Within ML-r2SCAN+rVV10, non-crystalline B0.5H0.21N0.18C0.11 (1.741 g/cm3) (remark: a learned potential made the glass) is found to have a formation energy of -0.28 eV per atom.
Within ML-r2SCAN+rVV10, amorphous Si38In35Al21Sr6 oxide (remark: a learned potential made the glass) is found to have a formation energy of -2.64 eV per atom.
Within ML-r2SCAN+rVV10, non-crystalline Sb52Bi43S5 (remark: a learned potential made the glass) is found to have a formation energy of 0.04 eV per atom.
non-crystalline S54Si41Ag5 was studied in ML-r2SCAN+rVV10 (remark: a learned potential made the glass), where its formation energy equals -0.38 eV per atom.
Within ML-r2SCAN+rVV10, non-crystalline In0.67Zn0.17Ga0.16O1.415 (remark: a learned potential made the glass) is found to have a formation energy of -1.78 eV per atom.
non-crystalline P65Se35 was studied in ML-r2SCAN+rVV10 (remark: a learned potential made the glass), where its formation energy equals 0.04 eV per atom.
a-Fe75Co15B10 was studied in ML-r2SCAN (remark: a learned potential made the glass), where its formation energy equals 0.07 eV per atom.
non-crystalline S38Ge28Ga22Se12 was studied in ML-r2SCAN+rVV10 (remark: a learned potential made the glass), where its formation energy equals -0.36 eV per atom.